| compound | space group | case | method | remark | result |
|---|---|---|---|---|---|
| Be5HgBiSeI13 | I222 | - | ML-r²SCAN | - | G-modulus 4.01 GPa |
| monoclinic Zr4CoPdN2 | P2/m | (001) facet | ML-r²SCAN | - | vacuum work function 3.85 eV |
| GaAs/Hg0.1875Zn0.375Mg0.4375S heterostructure, pseudomorphic on AlAs0.625P0.375(001) | - | - | ML-HSE06+SOC | this method failed a lab check | hole barrier from the first layer into the second layer 1.70 eV |
| monoclinic C20H10O2 | C2/c | - | ML-r2SCAN+rVV10 | - | hole effective mass mp* 5.1 m₀ |
| tetragonal BaMnTaN3 | I4mm | - | ML-r²SCAN | - | B0 108 GPa |
| CrNbO5 | P4/n | - | ML-r2SCAN+U+rVV10 | - | G-modulus 42.4 GPa |
| La5YAs6 | C2/m | - | ML-HSE06 | - | estimated Eg 0.00 eV |
| Ta3Ca on a-HfSiO4 | - | - | ML-r²SCAN | a learned potential made the glass | work of adhesion Wad for rigid separation 2.18 J/m^2 |
| tetragonal K10Gd3Ag4I7F18 | P-4 | - | ML-r²SCAN | - | estimated Eg 1.28 eV |
| RuAl (110) (Pm-3m)/LaP (100) (Fm-3m) contact | - | - | ML-r2SCAN+rVV10 with HSE06 band edges | this method failed a lab check | electron Schottky barrier -0.44 eV |
| ML MoSi2N4 contacted by Sn (101) | - | - | ML-r2SCAN+rVV10 | - | work of adhesion W_adh for rigid separation 0.29 J/m^2 |
| amorphous Sn39Fe29In28Ge4 oxide | - | - | ML-r2SCAN+rVV10 | a learned potential made the glass | formation energy per atom -1.84 eV per atom |